Estimated by a model fitted to DFT

Task: estimate the surrogate HSE result for a carbon substitutional on oxygen adjacent to interstitial oxygen (C(O)–O(i)) in alpha-aluminium oxide [R-3c, #167].
Answer: binding energy (positive if they attract) (C_O(+1) + O_i(0) → C_O–O_i(+1)) 3.76 eV

Task: estimate the ML-estimated HSE result for a fluorine interstitial adjacent to a vanadium interstitial in diamond cubic elemental silicon.
Answer: binding energy (positive if they attract) (Fermi level at the conduction band's bottom) 1.14 eV

Task: estimate the ML-estimated HSE result for a chlorine substitutional on oxygen adjacent to an yttrium substitutional on hafnium (ClO–YHf) in zircon-type hafnium(IV) silicate.
Answer: binding energy (positive if they attract) (Cl_O(+1) + Y_Hf(0) → Cl_O–Y_Hf(+1)) 0.65 eV

Task: estimate the surrogate HSE result for a boron substitutional on silicon adjacent to a chlorine substitutional on carbon (BSi–ClC) in 3C-carborundum [F-43m, #216].
Answer: binding energy (positive if they attract) (between neutral defects) 4.03 eV

Task: estimate the surrogate HSE result for a carbon substitutional on zirconium adjacent to a copper substitutional on zirconium (CZr–CuZr) in ordered Hf0.5Zr0.5O2 [Pc, #7] (an ordered alloy).
Answer: binding energy (positive if they attract) (C_Zr(+2) + Cu_Zr(+1) → C_Zr–Cu_Zr(+3)) 1.22 eV

Task: estimate the ML-predicted HSE result for a niobium substitutional on gallium adjacent to a phosphorus substitutional on gallium (NbGa–PGa) in zinc-blende gallium(III) antimonide [F-43m, #216].
Answer: binding energy (positive if they attract) (Nb_Ga(0) + P_Ga(0) → Nb_Ga–P_Ga(0)) 0.19 eV

Q: What does estimated HSE give for a nitrogen substitutional on selenium adjacent to an iron interstitial (N(Se)–Fe(i)) in zinc-blende ZnSe?
A: The binding energy (positive if they attract) (N_Se(-1) + Fe_i(0) → N_Se–Fe_i(-1)) is 0.32 eV.

Task: estimate the surrogate HSE result for Ga on Si's site next to Zn on Si's site in beta-Si3N4 [P63/m].
Answer: binding energy (positive if they attract) (Ga_Si(-1) + Zn_Si(0) → Ga_Si–Zn_Si(-1)) 0.3 eV

Q: What does surrogate HSE give for an arsenic substitutional on germanium adjacent to a chlorine substitutional on oxygen (AsGe–ClO) in rutile germanium oxide?
A: The binding energy (positive if they attract) (As_Ge(+1) + Cl_O(+1) → As_Ge–Cl_O(+2)) is -0.52 eV.

Task: estimate the ML-predicted HSE result for Mo on Zn's site next to N on O's site in wurtzite ZnO [P63mc].
Answer: binding energy (positive if they attract) (between neutral defects) 2.27 eV

Q: What does ML-estimated HSE give for a substitutional bismuth atom adjacent to a lithium interstitial (Bi(Ge)–Li(i)) in diamond-cubic germanium [Fd-3m, #227]?
A: The binding energy (positive if they attract) (between neutral defects) is 0.06 eV.

Q: What does surrogate HSE give for N on O's site next to Re on Si's site in Si2N2O [Cmc21]?
A: The binding energy (positive if they attract) (N_O(-1) + Re_Si(+1) → N_O–Re_Si(0)) is 1.86 eV.

Q: What does ML-estimated HSE give for a vacancy of Al next to a vacancy of Al in rhombohedral LaAlO3 [R-3c]?
A: The binding energy (positive if they attract) (v_Al(-3) + v_Al(-1) → v_Al–v_Al(-4)) is 0.05 eV.

Q: What does ML-HSE give for a niobium substitutional on tungsten adjacent to a tin substitutional on tungsten (NbW–SnW) in tungstenite (tungsten(IV) sulfide) [P63/mmc, #194]?
A: The binding energy (positive if they attract) (Fermi level at the valence band's top) is -0.12 eV.

Q: What does ML-predicted HSE give for Ga on In's site next to K on In's site in bixbyite In2O3 [Ia-3]?
A: The binding energy (positive if they attract) (between neutral defects) is 0.74 eV.

Task: estimate the surrogate HSE result for a carbon substitutional on oxygen adjacent to a potassium interstitial (C(O)–K(i)) in monoclinic hafnium dioxide [P21/c, #14].
Answer: binding energy (positive if they attract) (C_O(+3) + K_i(+1) → C_O–K_i(+4)) -0.4 eV

Task: estimate the ML-estimated HSE result for a silicon substitutional on tellurium adjacent to a silicon substitutional on zinc (SiTe–SiZn) in zinc telluride (ZnTe) [F-43m, #216].
Answer: binding energy (positive if they attract) (Fermi level at mid-gap) 2 eV

Task: estimate the surrogate HSE result for a strontium substitutional on yttrium adjacent to interstitial oxygen (Sr(Y)–O(i)) in cubic yttrium(III) oxide.
Answer: binding energy (positive if they attract) (Sr_Y(0) + O_i(+1) → Sr_Y–O_i(+1)) 1.04 eV

Q: What does ML-estimated HSE give for As on Mg's site next to interstitial F in MgO [Fm-3m]?
A: The binding energy (positive if they attract) (As_Mg(-1) + F_i(-1) → As_Mg–F_i(-2)) is 0.1 eV.

Task: estimate the surrogate HSE result for an arsenic substitutional on tellurium adjacent to a titanium substitutional on cadmium (AsTe–TiCd) in zinc-blende cadmium(II) telluride [F-43m, #216].
Answer: binding energy (positive if they attract) (Fermi level at the conduction band's bottom) 0.22 eV

Q: What does surrogate HSE give for a sodium substitutional on gallium adjacent to a selenium substitutional on arsenic (NaGa–SeAs) in zinc-blende gallium monoarsenide [F-43m, #216]?
A: The binding energy (positive if they attract) (Na_Ga(-2) + Se_As(+1) → Na_Ga–Se_As(-1)) is 1.08 eV.

Task: estimate the estimated HSE result for a cadmium substitutional on silicon adjacent to a gallium substitutional on oxygen (CdSi–GaO) in alpha-quartz silicon(IV) oxide [P3221, #154].
Answer: binding energy (positive if they attract) (between neutral defects) 6.68 eV

Q: What does ML-HSE give for a silicon substitutional on gallium adjacent to a lithium interstitial (Si(Ga)–Li(i)) in wurtzite gallium mononitride?
A: The binding energy (positive if they attract) (Si_Ga(+1) + Li_i(+1) → Si_Ga–Li_i(+2)) is -0.5 eV.

Q: What does surrogate HSE give for a niobium substitutional on indium adjacent to a chromium interstitial (Nb(In)–Cr(i)) in CuAu-type In0.5Ga0.5As (an ordered alloy)?
A: The binding energy (positive if they attract) (between neutral defects) is 0.49 eV.

Task: estimate the estimated HSE result for a magnesium substitutional on molybdenum adjacent to a hydrogen interstitial (Mg(Mo)–H(i)) in 2H-molybdenum(IV) sulfide.
Answer: binding energy (positive if they attract) (Mg_Mo(-2) + H_i(+1) → Mg_Mo–H_i(-1)) 1.43 eV

Task: estimate the ML-HSE result for a lanthanum substitutional on indium adjacent to a hydrogen interstitial (La(In)–H(i)) in zinc-blende indium monophosphide [F-43m, #216].
Answer: binding energy (positive if they attract) (Fermi level at mid-gap) 0.27 eV

Task: estimate the ML-predicted HSE result for a niobium substitutional on gallium adjacent to a sulfur substitutional on phosphorus (NbGa–SP) in zinc-blende gallium monophosphide.
Answer: binding energy (positive if they attract) (Fermi level at the valence band's top) -0.86 eV

Task: estimate the estimated HSE result for a phosphorus substitutional on calcium adjacent to an oxygen interstitial (P(Ca)–O(i)) in calcium difluoride (CaF2) [Fm-3m, #225].
Answer: binding energy (positive if they attract) (P_Ca(-1) + O_i(-2) → P_Ca–O_i(-3)) 0.4 eV

Q: What does ML-estimated HSE give for a titanium substitutional on tin adjacent to the oxygen vacancy (TiSn–VO) in rutile tin(IV) oxide [P42/mnm, #136]?
A: The binding energy (positive if they attract) (Ti_Sn(0) + v_O(+1) → Ti_Sn–v_O(+1)) is 0.26 eV.

Q: What does ML-estimated HSE give for Ba on Zr's site next to Mn on Zr's site in monoclinic ZrO2 [P21/c]?
A: The binding energy (positive if they attract) (Ba_Zr(-1) + Mn_Zr(0) → Ba_Zr–Mn_Zr(-1)) is 1.04 eV.

Task: estimate the ML-estimated HSE result for Ca on B's site next to a vacancy of B in cubic BAs [F-43m].
Answer: binding energy (positive if they attract) (Ca_B(-1) + v_B(-1) → Ca_B–v_B(-2)) 0.88 eV

Q: What does ML-HSE give for Zr on Zn's site next to interstitial H in InGaZnO4 [P2/m] (an ordered alloy)?
A: The binding energy (positive if they attract) (Zr_Zn(+2) + H_i(+1) + 2 e⁻ → Zr_Zn–H_i(+1)) is -0.34 eV.